Machine-learning estimates, not calculations

{"compound": "LiPb(11-20) with a NiSi(001) overlayer", "method": "ML-estimated r2SCAN+rVV10", "work of separation W_sep [J/m2]": 1.53}